Estimated by a model fitted to DFT

## β-Ga2O3, La substituting for Ga with Sb substituting for Ga as its nearest neighbour
ML-HSE06 results
Fermi-level-dependent binding energy at the conduction band's bottom: 0.14 eV

## w-AlN, complex of N replacing an Al atom and Na at an Al site
surrogate HSE06 results
binding energy of the neutral pair: 3.63 eV

## HfO2 [Pca21], vacant Hf site next to an interstitial Cr atom
estimated HSE06 results
defect-pair binding energy for v_Hf(-4) + Cr_i(+2) → v_Hf–Cr_i(-2): 3.89 eV

## θ-Al2O3, S_O-V_Al pair
estimated HSE06 results
binding energy with pair and constituents neutral: 5.12 eV

## SiGe, ordered as zinc blende (the real alloy is random), boron on the silicon site next to platinum at a germanium site
surrogate HSE06 results
reaction energy gain for B_Si(-1) + Pt_Ge(-1) → B_Si–Pt_Ge(-2): -0.27 eV

## hexagonal La2O3, extra, interstitial K atom next to a N_i interstitial
ML-estimated HSE06 results
binding energy (positive if they attract) (K_i(+1) + N_i(+1) → K_i–N_i(+2)): 0.09 eV